These calculated values have been blurred a little, so none is exact.

Within approximate hybrid DFT (HSE06), the transition level below conduction band (+1/0) for a Ti(Al)-Zn(Al) pair in wurtzite AlN comes to about 5.2 eV.
Here the transition level below conduction band (+1/-3) for a Nb(Ti)-V(Ti) pair in tetragonal TiSrO3 (I4/mcm) (remark: sensitive to the host's soft mode; the perfect host can distort, which the reference lacks; the host may rearrange around Nb_Ti–v_Ti(+1); Nb_Ti–v_Ti can rearrange into a lower defect) is given by approximate hybrid DFT (HSE06) as 2.10 eV.
What does approximate hybrid DFT (HSE06) give for the transition level below conduction band (-3/-4) of a P(Si)-Ti(Si) pair in β-Si3N4 (remark: some electrons of P_Si–Ti_Si(-3) may be the host's own; some electrons of P_Si–Ti_Si(-4) may be the host's own; P_Si–Ti_Si(-4) may not be converged)? about 0.69 eV.
Approximate hybrid DFT (HSE06) | a N(O)-N(O) pair in anatase TiO2 (remark: a level of N_O–N_O may be missing) | transition level below conduction band (+2/-2) | about 0.6 eV
With the approximate hybrid DFT (HSE06) functional, the transition level below conduction band (+1/0) for a V(O)-V(Zr) pair in monoclinic ordered Hf0.5Zr0.5O2 (Pc, long-range-ordered alloy) (remark: the host may rearrange around v_O–v_Zr(+1); the host may rearrange around v_O–v_Zr(0)) works out to 4.23 eV.
With the approximate hybrid DFT (HSE06) functional, the transition level below conduction band (-1/-2) for an Al(Si)-Au(Si) pair in diamond cubic Si (Fd-3m) works out to 0.4 eV.
The approximate hybrid DFT (HSE06) prediction for the transition level below conduction band (+2/0) of a Si(Al)-H(i) pair in zinc-blende AlAs is about 0.8 eV.
The short answer is that the approximate hybrid DFT (HSE06) transition level below conduction band (-1/-3) for Y on Hf's site next to a vacancy of O in HfO2 (Pca21) is about 0.76 eV.
For Mg on Zn's site next to N on O's site in InGaZnO4 (P2/m, an ordered alloy), the transition level below conduction band (0/-1) at the approximate hybrid DFT (HSE06) level of theory is 0.7 eV.
With the approximate hybrid DFT (HSE06) functional, the transition level below conduction band (+2/+1) for a F(O)-V(O) pair in cubic Y2O3 (Ia-3) works out to about 1.75 eV.
Within approximate hybrid DFT (HSE06), the transition level below conduction band (0/-1) for a B(Si)-V(Si) pair in 4H-SiC (remark: B_Si–v_Si(0) can rearrange into a lower defect; B_Si–v_Si can rearrange into a lower defect) comes to about 2.1 eV.
We report the approximate hybrid DFT (HSE06) transition level below conduction band (-2/-4) for a V(In)-F(i) pair in bixbyite In2O3 (remark: v_In–F_i(-2) can rearrange into a lower defect; the host may rearrange around v_In–F_i(-2); v_In–F_i(-4) may not be converged; v_In–F_i can rearrange into a lower defect; at or just beyond a band edge in HSE06) as about 0.1 eV.
Density functional theory with approximate PBE0 puts the transition level below conduction band (+2/0) for a Ge(Ga)-Hf(Ga) pair in β-Ga2O3 (remark: at or just beyond a band edge in HSE06) at about 0.49 eV.
In this work, the transition level below conduction band (-1/-2) for a Be(Al)-Hf(Al) pair in wurtzite AlN (P6_3mc) (remark: at or just beyond a band edge in HSE06) at the approximate hybrid DFT (HSE06) level is -0.2 eV.
If you need the transition level below conduction band (0/-1) for a Sc(Si)-V(Si) pair in 4H-SiC (remark: Sc_Si–v_Si(0) can rearrange into a lower defect; the host may rearrange around Sc_Si–v_Si(0); Sc_Si–v_Si(-1) can rearrange into a lower defect; Sc_Si–v_Si can rearrange into a lower defect), approximate hybrid DFT (HSE06) gives about 1.98 eV.
